Surrogate-model predictions

surrogate r2SCAN+rVV10 run on cobalt aluminide (110)/gallium oxide (010) (β-gallia type) interface (remark: this method failed a lab check: a work of adhesion's change between two substrates) finished: work of interfacial separation per unit area = 2.61 J m⁻²
surrogate r2SCAN+rVV10 run on pyrochlore bismuth ruthenate (100) grown on δ-Ni2Si(100) finished: interface separation energy = 2.13 J m⁻²
surrogate r2SCAN+rVV10 run on P42/mnm MoO2(101) on Pmmn Cu3Sn(100) finished: interface separation energy = 1.55 J m⁻²
surrogate r2SCAN+rVV10 run on fluorite-type praseodymium dihydride (111) grown on cubic lanthanum dihydride (111) finished: interface separation energy = 1.67 J m⁻²
surrogate r2SCAN+rVV10 run on nickel monoaluminide (110)/spinel-type magnesium gallate (001) interface (remark: this method failed a lab check: a work of adhesion's change between two substrates) finished: work of interfacial separation per unit area = 0.82 J m⁻²
surrogate r2SCAN+rVV10 run on monoclinic tantalum diarsenide (20-1) grown on tetragonal cadmium germanium arsenide (110) (remark: this method failed a lab check: work of separation) finished: interface separation energy = 1.29 J m⁻²
surrogate r2SCAN+rVV10 run on P213 CoSi(110) on P42/ncm AuBr(001) (remark: this method failed a lab check: work of separation) finished: interface separation energy = 0.37 J m⁻²
surrogate r2SCAN+rVV10 run on tetragonal TiGa3(101) grown on orthorhombic Pd3Te2(021) finished: interface separation energy = 2.47 J m⁻²
surrogate r2SCAN+rVV10 run on fcc silver(100) grown on trigonal germanium dioxide (10-10) (remark: this method failed a lab check: work of separation) finished: interface separation energy = 1.8 J m⁻²
surrogate r2SCAN+rVV10 run on Hf(0001) on Si-ended V3Si(111) (A15 structure) (remark: this method has passed no lab check, and failed one on pairs that react) finished: work of interfacial separation per unit area = 4.02 J m⁻²
surrogate r2SCAN+rVV10 run on cubic LaCd(100) grown on hexagonal beryllium(0001) finished: interface separation energy = 2.58 J m⁻²
surrogate r2SCAN+rVV10 run on monoclinic Ir4Si5(001) grown on orthorhombic Sr3P4(010) (remark: this method failed a lab check: work of separation) finished: interface separation energy = 1.46 J m⁻²
surrogate r2SCAN+rVV10 run on γ′-Cu3Al(100) grown on hexagonal AuSn(10-11) finished: interface separation energy = 2.07 J m⁻²
surrogate r2SCAN+rVV10 run on hexagonal lanthanum(0001) grown on cubic FeNi3(111) finished: interface separation energy = 3.42 J m⁻²
surrogate r2SCAN+rVV10 run on F-43m ScAuSn(110) on P4/nmm LiOH(001) finished: interface separation energy = 0.66 J m⁻²
surrogate r2SCAN+rVV10 run on bcc tungsten(110) grown on monoclinic indium tantalate (110) (remark: this method failed a lab check: work of separation) finished: interface separation energy = 1.93 J m⁻²
surrogate r2SCAN+rVV10 run on bcc molybdenum(111) grown on hexagonal Hf5Si3(10-11) finished: interface separation energy = 4.06 J m⁻²
surrogate r2SCAN+rVV10 run on P63/mcm Sc5Ge3(0001) on Amm2 La4O4Se3(100) (remark: this method failed a lab check: work of separation) finished: interface separation energy = 1.91 J m⁻²
surrogate r2SCAN+rVV10 run on tetragonal pentatantalum trisilicide (101) grown on hexagonal aluminum nitride (11-20) (remark: this method failed a lab check: work of separation) finished: interface separation energy = 2.84 J m⁻²
surrogate r2SCAN+rVV10 run on WC-type zirconium monotelluride (11-20) grown on orthorhombic barium zinc oxysulfide (110) (remark: this method failed a lab check: work of separation) finished: interface separation energy = 2.09 J m⁻²
surrogate r2SCAN+rVV10 run on Pmmn Cu3Al(001) on Pm-3n Nb3Ge(100) finished: interface separation energy = 3.19 J m⁻²
surrogate r2SCAN+rVV10 run on fcc copper(100) grown on fcc cobalt(110) finished: interface separation energy = 3.1 J m⁻²
surrogate r2SCAN+rVV10 run on hexagonal beryllium(10-10) grown on cubic yttrium dodecaboride (111) finished: interface separation energy = 3.92 J m⁻²
surrogate r2SCAN+rVV10 run on monoclinic Nb6C5(110) grown on rhombohedral Pt3Te4(0001) finished: interface separation energy = 1.74 J m⁻²
surrogate r2SCAN+rVV10 run on cubic MgPd(100) grown on tetragonal Ti5Si4(001) finished: interface separation energy = 3.71 J m⁻²
surrogate r2SCAN+rVV10 run on cubic MgAu(110) grown on tetragonal tantalum phosphide (101) finished: interface separation energy = 2.07 J m⁻²
surrogate r2SCAN+rVV10 run on orthorhombic hafnium pentatelluride (010) grown on cubic lanthanum tristannide (110) finished: interface separation energy = 0.72 J m⁻²
surrogate r2SCAN+rVV10 run on chalcopyrite silver gallium telluride (110) grown on orthorhombic Na2PtO2(001) finished: interface separation energy = 0.53 J m⁻²
surrogate r2SCAN+rVV10 run on Pm-3m YAg(111) on P63/mmc Zr(10-11) finished: interface separation energy = 2.58 J m⁻²
surrogate r2SCAN+rVV10 run on P-421m BaTe3(100) on R-3m RbHoO2(10-14) finished: interface separation energy = 0.42 J m⁻²
surrogate r2SCAN+rVV10 run on Immm V3B4(110) on P4/mbm Mo3B2(110) finished: interface separation energy = 5.54 J m⁻²
surrogate r2SCAN+rVV10 run on orthorhombic lanthanum indate (100) grown on cubic copper tantalum selenide (110) finished: interface separation energy = 0.94 J m⁻²